Approximate values: calculated results with some random noise added.

With approximate HSE06, the association energy (isolated defects minus complex) for neutral pair from neutral constituents for C on S's site next to C on S's site in 2H-MoS2 (P63/mmc) is 0.30 eV.
Density functional theory with approximate HSE06 puts the association energy (isolated defects minus complex) for neutral pair from neutral constituents for Hf on In's site next to a vacancy of O in bixbyite In2O3 (Ia-3) at -0.65 eV.
The approximate HSE06 association energy (isolated defects minus complex) for neutral pair from neutral constituents for the O<sub>i</sub>-O<sub>i</sub> associate in monoclinic gallium sesquioxide is about 0.2 eV.
For the association energy (isolated defects minus complex) for neutral pair from neutral constituents for the Vac<sub>B</sub>-Be<sub>B</sub> associate in h-boron nitride (remark: Be_B–v_B(0) can rearrange into a lower defect; Be_B–v_B(0) has rearranged away from the named sites; Be_B–v_B can rearrange into a lower defect; v_B can rearrange into a lower defect), the approximate HSE06 value is about 2.5 eV.
Within the approximate HSE06 approximation, the association energy (isolated defects minus complex) for neutral pair from neutral constituents for N on O's site next to Sr on Hf's site in monoclinic HfO2 (P21/c) (remark: N_O–Sr_Hf(0) has rearranged away from the named sites; the host may rearrange around N_O–Sr_Hf(0); the host may rearrange around Sr_Hf(0)) takes the value about 2.73 eV.
The approximate HSE06 result for the association energy (isolated defects minus complex) for neutral pair from neutral constituents of the B<sub>Si</sub>-Al<sub>Si</sub> associate in hafnon (hafnium(IV) silicate) (remark: Al_Si–B_Si can rearrange into a lower defect) is 0.36 eV.
The entry for Si on Ga's site next to Zr on Ga's site in β-Ga2O3 (C2/m) records the approximate HSE06 association energy (isolated defects minus complex) for neutral pair from neutral constituents as -0.1 eV.
When the O<sub>i</sub>-Ti<sub>Hf</sub> associate in o-hafnium(IV) oxide (No. 29) is treated with approximate HSE06, the association energy (isolated defects minus complex) for neutral pair from neutral constituents is about 0.02 eV.
Density functional theory with approximate HSE06 puts the association energy (isolated defects minus complex) for neutral pair from neutral constituents for C on N's site next to Ca on Al's site in wurtzite AlN (P63mc) at about 1.07 eV.
The approximate HSE06 result for the association energy (isolated defects minus complex) for neutral pair from neutral constituents of C on S's site next to N on S's site in 2H-WS2 (P63/mmc) is about 0.3 eV.
In approximate HSE06, the association energy (isolated defects minus complex) for neutral pair from neutral constituents associated with the Sn<sub>Zn</sub>-Cu<sub>Zn</sub> associate in zincite (zinc monoxide) is about 0.40 eV.
What does approximate HSE06 give for the association energy (isolated defects minus complex) for neutral pair from neutral constituents of the Ga<sub>i</sub>-Mg<sub>Ga</sub> associate in wurtzite gallium mononitride (No. 186) (remark: Mg_Ga–Ga_i(+2) has rearranged away from the named sites)? about 4.11 eV.
If approximate HSE06 is used for the Vac<sub>O</sub>-Y<sub>Zr</sub> associate in zircon (ZrSiO<sub>4</sub>), the resulting association energy (isolated defects minus complex) for neutral pair from neutral constituents is about 2.77 eV.
Modelling the Ti<sub>Al</sub>-Hf<sub>Al</sub> associate in 2H-aluminium nitride with approximate HSE06, one finds that the association energy (isolated defects minus complex) for neutral pair from neutral constituents is 1.09 eV.
For the In<sub>Si</sub>-Bi<sub>Si</sub> associate in diamond cubic elemental silicon, the approximate HSE06 association energy (isolated defects minus complex) for neutral pair from neutral constituents is about 1.57 eV.
Approximate HSE06 puts the association energy (isolated defects minus complex) for neutral pair from neutral constituents for the P<sub>In</sub>-P<sub>In</sub> associate in cubic indium monophosphide (No. 216) at about 0.7 eV.
Approximate HSE06 association energy (isolated defects minus complex) for neutral pair from neutral constituents for the H<sub>i</sub>-Cl<sub>O</sub> associate in beta-gallium sesquioxide (No. 12): about -0.1 eV.
Note on the Sn<sub>C</sub>-Si<sub>C</sub> associate in carbon (No. 227): association energy (isolated defects minus complex) for neutral pair from neutral constituents with approximate HSE06 is -3.16 eV.
